Surrogate-model predictions

Calculations on tetragonal Ta₅Ge₃ (110)/rutile-type CoF₂ (101) with estimated r²SCAN+rVV10 (remark: this method failed a lab check: work of separation) yield a work of separation W_sep of 2.11 J/m^2.
With estimated r²SCAN+rVV10, we obtain for hexagonal Dy (101̄0)/cubic FeNi₃ (110) a work of separation W_sep of 3.74 J/m^2.
With estimated r²SCAN+rVV10, we obtain for monoclinic Ta₂Se₃ (101̄)/cubic V₃Si (100) a work of separation W_sep of 1.85 J/m^2.
With estimated r²SCAN+rVV10, we obtain for Ca(111) on HfSiO4(100) (zircon structure) (remark: this method failed a lab check: a work of adhesion's change between two substrates) a work of separation W_sep of 1.34 J/m^2.
Calculations on anosovite-type Ta₃N₅ (001)/rhombohedral NaTmS₂ (0001) with estimated r²SCAN+rVV10 yield a work of separation W_sep of 1.08 J/m^2.
With estimated r²SCAN+rVV10, we obtain for cubic AlAs (100)/hexagonal CuScO₂ (112̄2) a work of separation W_sep of 2.65 J/m^2.
With estimated r²SCAN+rVV10, we obtain for tetragonal YB₄ (001)/ferroelectric orthorhombic HfO₂ (100) (remark: this method failed a lab check: work of separation) a work of separation W_sep of 2.36 J/m^2.
Calculations on hexagonal Hf₂S (101̄0)/orthorhombic FeAl₆ (001) with estimated r²SCAN+rVV10 yield a work of separation W_sep of 2.25 J/m^2.